Rb3InNb2O8 [P-3m1] was studied in ML-r2SCAN shifted to the HSE06 gap, where its real part of the refractive index at 589 nm with the electric field perpendicular to c equals 1.82.

UZr$_2$S$_6$ [P$\bar{3}$1m, no. 162] was studied in ML-r2SCAN+rVV10 shifted to the HSE06 gap, where its real part of the refractive index at 589 nm with the electric field perpendicular to c equals 3.24.

CaMn$_3$O$_6$ [R3, no. 146] was studied in ML-r2SCAN+U shifted to the HSE06 gap, where its real part of the refractive index at 589 nm with the electric field perpendicular to c equals 2.89.

FrCeFe$_3$AsSe$_2$O$_{14}$ [P$\bar{3}$, no. 147] was studied in ML-r2SCAN+U shifted to the HSE06 gap, where its real part of the refractive index at 589 nm with the electric field perpendicular to c equals 1.93.

LaTbIrO$_6$ [P3m1, no. 156] was studied in ML-r2SCAN+U shifted to the HSE06 gap, where its real part of the refractive index at 589 nm with the electric field perpendicular to c equals 2.96.

CuAu$_2$TaTe$_4$ [P$\bar{4}$2m, no. 111] was studied in ML-r2SCAN+rVV10 shifted to the HSE06 gap, where its real part of the refractive index at 589 nm with the electric field perpendicular to c equals 4.02.

Ra$_2$CuAmO$_6$ [I4/mmm, no. 139] was studied in ML-r2SCAN shifted to the HSE06 gap, where its real part of the refractive index at 589 nm with the electric field perpendicular to c equals 3.20.

NaKSbCl$_6$ [P$\bar{3}$1c, no. 163] was studied in ML-r2SCAN+rVV10 shifted to the HSE06 gap, where its real part of the refractive index at 589 nm with the electric field perpendicular to c equals 1.85.

Na2Gd2TeS3 [P3m1] was studied in ML-r2SCAN+rVV10 shifted to the HSE06 gap, where its real part of the refractive index at 589 nm with the electric field perpendicular to c equals 2.72.

Within ML-r2SCAN shifted to the HSE06 gap, Mg3SrBi2O9 [P-3m1] is found to have a real part of the refractive index at 589 nm with the electric field perpendicular to c of 2.22.

TiTa$_2$O$_6$ [P4$_2$/mnm, no. 136] was studied in ML-r2SCAN shifted to the HSE06 gap, where its real part of the refractive index at 589 nm with the electric field perpendicular to c equals 2.17.

Within ML-r2SCAN+U shifted to the HSE06 gap, SrSnRhO$_6$ [P312, no. 149] is found to have a real part of the refractive index at 589 nm with the electric field perpendicular to c of 2.62.

Sr$_4$As$_2$Te [I4$_1$/amd, no. 141] was studied in ML-r2SCAN+rVV10 shifted to the HSE06 gap, where its real part of the refractive index at 589 nm with the electric field perpendicular to c equals 2.97.

Within ML-r2SCAN shifted to the HSE06 gap, CsNaZrF6 [P-31c] is found to have a real part of the refractive index at 589 nm with the electric field perpendicular to c of 1.41.

BaSr23Ca8O32 [P4/mmm] was studied in ML-r2SCAN shifted to the HSE06 gap, where its real part of the refractive index at 589 nm with the electric field perpendicular to c equals 1.85.

Ag2ZnSiTe4 [I-42m] was studied in ML-r2SCAN+rVV10 shifted to the HSE06 gap, where its real part of the refractive index at 589 nm with the electric field perpendicular to c equals 3.18.

Within ML-r2SCAN+U shifted to the HSE06 gap, TiCrSbO6 [P42nm] is found to have a real part of the refractive index at 589 nm with the electric field perpendicular to c of 2.17.

Within ML-r2SCAN shifted to the HSE06 gap, BaSr$_2$SeO$_6$ [R$\bar{3}$, no. 148] is found to have a real part of the refractive index at 589 nm with the electric field perpendicular to c of 1.89.

RbKInF6 [P-31c] was studied in ML-r2SCAN+U shifted to the HSE06 gap, where its real part of the refractive index at 589 nm with the electric field perpendicular to c equals 1.42.

Within ML-r2SCAN shifted to the HSE06 gap, Ba$_2$Zn$_2$Sb$_2$Se [P6$_3$/mmc, no. 194] is found to have a real part of the refractive index at 589 nm with the electric field perpendicular to c of 4.31.

Rb$_2$KBi$_2$Br$_9$ [P321, no. 150] was studied in ML-r2SCAN+rVV10 shifted to the HSE06 gap, where its real part of the refractive index at 589 nm with the electric field perpendicular to c equals 2.17.

Within ML-r2SCAN+rVV10 shifted to the HSE06 gap, Tl$_2$GeAt$_2$Cl$_2$ [I4/mmm, no. 139] is found to have a real part of the refractive index at 589 nm with the electric field perpendicular to c of 3.19.

LiAg$_4$F$_5$ [I4/m, no. 87] was studied in ML-r2SCAN shifted to the HSE06 gap, where its real part of the refractive index at 589 nm with the electric field perpendicular to c equals 2.16.

Within ML-r2SCAN+U shifted to the HSE06 gap, InAlVF$_6$ [P312, no. 149] is found to have a real part of the refractive index at 589 nm with the electric field perpendicular to c of 1.59.

Within ML-r2SCAN+rVV10 shifted to the HSE06 gap, CsAg$_3$S$_2$ [P$\bar{3}$m1, no. 164] is found to have a real part of the refractive index at 589 nm with the electric field perpendicular to c of 2.46.

K2NaIrCl6 [I4/m] was studied in ML-r2SCAN+rVV10 shifted to the HSE06 gap, where its real part of the refractive index at 589 nm with the electric field perpendicular to c equals 1.82.

GaNi$_2$Bi$_2$W$_2$O$_{12}$ [R3m, no. 160] was studied in ML-r2SCAN+U shifted to the HSE06 gap, where its real part of the refractive index at 589 nm with the electric field perpendicular to c equals 2.56.

Sn$_{21}$O$_6$(OH)$_{14}$I$_{16}$ [R32, no. 155] was studied in ML-r2SCAN shifted to the HSE06 gap, where its real part of the refractive index at 589 nm with the electric field perpendicular to c equals 2.46.

Ho$_3$(SeS$_3$)$_4$F [P6$_3$mc, no. 186] was studied in ML-r2SCAN shifted to the HSE06 gap, where its real part of the refractive index at 589 nm with the electric field perpendicular to c equals 2.72.

Within ML-r2SCAN shifted to the HSE06 gap, potassium hexafluoropalladate(IV) [P4$_2$/mnm, no. 136] is found to have a real part of the refractive index at 589 nm with the electric field perpendicular to c of 1.59.

Hg$_3$SnS$_2$F$_6$ [P$\bar{3}$m1, no. 164] was studied in ML-r2SCAN shifted to the HSE06 gap, where its real part of the refractive index at 589 nm with the electric field perpendicular to c equals 1.98.

Rb$_4$MgCl$_6$ [R$\bar{3}$c, no. 167] was studied in ML-r2SCAN+rVV10 shifted to the HSE06 gap, where its real part of the refractive index at 589 nm with the electric field perpendicular to c equals 1.62.